Properties predicted by machine learning for possibly hypothetical materials (not calculations).

We ran ML-r2SCAN+rVV10 on monoclinic GaTcH2Br8 (C2/m, monoclinic) and found that its density is 4.25 g/cm³.

When orthorhombic FeRhSn2 (Cmmm, orthorhombic) is calculated with ML-r2SCAN, the interband ε2 (3 eV) is 13.6.

When the Sn–ZnSeTe (Te content 31.25%) heterointerface grown on GaAs(001) is calculated with ML-HSE06 with spin–orbit coupling, the estimated second layer's gap is 1.79 eV.

When monoclinic KNaZnH4 (P21/m, monoclinic) is calculated with ML-r2SCAN, the mean phonon frequency is 572 cm-1.

When tetragonal Ag2MgGeS4 (I-4, tetragonal) is calculated with ML-r2SCAN, the hole mass (along c) is 1.54 m_e.

When triclinic HfNb3O6 (P1, triclinic) is calculated with ML-r2SCAN, the ionic permittivity is 8.7.

When monoclinic BiNi2ScP2O10 (P21/m, monoclinic) (at a temperature of 300 K) is calculated with ML-r2SCAN+U, the median lifetime (heat carriers) is 10.2 ps.

We ran ML-r2SCAN+rVV10 on monoclinic Ca2InBi3 (C2/c, monoclinic) and found that its lowest plasmon is 12.4 eV.

When F_S in tetragonal AgIn2AsS2 (I-4m2, tetragonal) is calculated with ML-r2SCAN+rVV10 with HSE06 band edges (remark: further charges may be stable), the transition level below conduction band (+1/0) is 0.00 eV.

When orthorhombic CuP3Br (Pmna, orthorhombic) is calculated with ML-r2SCAN, the estimated least direct gap is 1.34 eV.

We ran ML-HSE06 on tetragonal GaYN2 (P-4m2, tetragonal) and found that its electronic polarisability is 8.2 Å³ per formula unit.

We ran ML-r2SCAN on Sc4GeN2S (P-6m2) and found that its reflectance (633 nm) is 46.9 %.

When monoclinic Ga2AlP3 (Cc, monoclinic) is calculated with ML-r2SCAN+rVV10, the distance to the next conduction band is 0.05 eV.

When monoclinic Mn2AgGe2 (C2/m, monoclinic) is calculated with ML-r2SCAN, the absorption of a small sphere in water (400 to 700 nm) is 13.7 μm²/μm³.

We ran ML-r2SCAN with HSE06 band edges on Nb on Bi's site in DyPdBi (F-43m) (in the growth that favours it most) (remark: further charges may be stable) and found that its formation energy with Fermi level at valence band top (charge +1) is 2.68 eV.

When orthorhombic BaV5CuAs5 (Cmcm, orthorhombic) is calculated with ML-r2SCAN, the interband ε2 (0.75 eV) is 23.1.

When C10H18As2O7 (Pc) is calculated with ML-r2SCAN+rVV10, the electron mass (along c) is 3.9 m_e.

When trigonal SbGaSe (P3m1, trigonal) is calculated with ML-r2SCAN, the states at Fermi level is 0.105 per eV per atom.

We ran ML-r2SCAN with spin–orbit coupling on Sr3Zn3SbAs2H3 (R3m) and found that its conduction spin splitting is 0.1 meV.

When Ta7MnIn7Ni49 (P4mm) is calculated with ML-r2SCAN, the plasmonic quality −ε1/ε2 at 633 nm is 0.16.

When tetragonal HgGa2Te4 (I-4, tetragonal) (at a temperature of 300 K) is calculated with ML-r2SCAN+rVV10, the tunnelling percent of conductivity is 2.6.

We ran ML-r2SCAN on hexagonal Ni3GaSi2 (P6/mmm, hexagonal) and found that its cohesive energy is 4.72 eV/atom.

When rhombohedral FrKRb2Sn4Bi4 (R3, rhombohedral) is calculated with ML-r2SCAN+rVV10 shifted to the HSE06 gap, the estimated onset above band gap is 0.135 eV.

We ran ML-r2SCAN on cubic AgCr2O4 (Fd-3m, cubic) and found that its magnetic moment is 0.775 μB per atom.